Values estimated by a neural network (not simulated directly)

At the ML-r2SCAN level, ScMgHf2 (P4mm) shows an elastic shear modulus of 41.0 GPa.
At the ML-r²SCAN+rVV10 level, BaSrNi₃ (P3m1) shows an elastic shear modulus of 13.9 GPa.
At the ML-r2SCAN level, BaSr₂Cu (Cmcm) shows an elastic shear modulus of 7.9 GPa.
At the ML-r²SCAN+rVV10 level, Th₆BiTe₈H₈Ir₃O₃ (Fddd) shows an elastic shear modulus of 37.3 GPa.
According to ML-r²SCAN+rVV10, NpCl₄ (neptunium tetrachloride) (I4₁/amd) has an elastic shear modulus of 17.2 GPa.
At the ML-r2SCAN level, Ta₃Al₂As₄ (C2) shows an elastic shear modulus of 95 GPa.
At the ML-r2SCAN level, Mg₂SnSiAs₄ (I4̄) shows an elastic shear modulus of 28.4 GPa.
According to ML-r2SCAN, PrBiO₃ (R3c) has an elastic shear modulus of 19.8 GPa.
According to ML-r2SCAN, Zr₄Co₃ (C2/m) has an elastic shear modulus of 36.4 GPa.
According to ML-r²SCAN+rVV10, Ga₂SiO₅ (Cmc2₁) has an elastic shear modulus of 58 GPa.
At the ML-r2SCAN level, LiFe₆Si₄ (R3̄m) shows an elastic shear modulus of 92 GPa.
According to ML-r2SCAN, Ti₂Pt₁₈Mg₃Cd (P4mm) has an elastic shear modulus of 91 GPa.
At the ML-r²SCAN+U level, Ca₅V₃O₁₂ (P2₁2₁2₁) shows an elastic shear modulus of 39.9 GPa.
According to ML-r²SCAN+rVV10, GeTa₂O₇ (Pa3̄) has an elastic shear modulus of 60 GPa.
According to ML-r2SCAN, Hf3Mn2Co4CuGe3 (R-3m) has an elastic shear modulus of 79 GPa.
At the ML-r²SCAN+rVV10 level, Sc4ZnBi2Te2 (Immm) shows an elastic shear modulus of 35.6 GPa.